Values estimated by a neural network (not first-principles results):

Calculations on the (041) surface of KNa2CdBiO (Cmcm) with ML-r2SCAN yield a WF of 2.64 eV.
With ML-HSE06+D3, we obtain for C26H26O2Cl10Cr14 (#2) an E_f of -0.33 eV atom⁻¹.
Calculations on Mn3Sb2O6 (#55) with ML-r2SCAN yield a predicted bandgap energy of 1.20 eV.
Calculations on the (110) surface of MgAs2 (C2/c) with ML-r2SCAN yield a specific surface energy of 0.56 J m⁻².
Calculations on Mg2TaMnO7 (#63) with ML-HSE06 yield a high-frequency relative permittivity of 4.27.
With ML-r2SCAN, we obtain for a (20-21) slab of ScPd3Ga2 (#191) a WF of 4.29 eV.
With ML-HSE06 + spin-orbit coupling, we obtain for the AlAs1−xPx (x = 0.3125)/AlP heterojunction (substrate: Ge(001)) (remark: this method failed a lab check) a band offset VBM(AlAs0.6875P0.3125) − VBM(AlP) of 0.24 eV.
With ML-r2SCAN, we obtain for the (100) surface of SiO2 (C2/c) a valence band maximum below the vacuum level of 8.09 eV.
Calculations on a (101) slab of Cd4ZnO5 (#82) with ML-r2SCAN+U+rVV10 yield a valence band maximum below the vacuum level of 5.90 eV.
With ML-HSE06, we obtain for ScSm3O5 (#19) an E_f of -3.34 eV atom⁻¹.
With ML-r2SCAN, we obtain for Zr3Pb (#221) a predicted bandgap energy of 0.00 eV.
With ML-HSE06, we obtain for ScNiP2 (P4/nmm) a predicted bandgap energy of 0.00 eV.
Calculations on C12H11N3O7 (#2) with ML-r2SCAN+rVV10 yield an electron effective mass of 8.2 m_e.
Calculations on an ErAs(100)/TiPtGe(100) Schottky contact with ML-r2SCAN+rVV10 with HSE06 band edges (remark: this method failed a lab check; 4f levels left out) yield an electron barrier height of 1.09 eV.
Calculations on B_{Sn} in SrCaSn (#62) with ML-r2SCAN with HSE06 band edges (remark: further charges may be stable) yield an acceptor level (0/-) above Ev of 0.43 eV.
Calculations on V_{Zr}^0 in Zr3C2N (#139) (in the zirconium-rich limit) with ML-r2SCAN yield a formation enthalpy of 6.55 eV.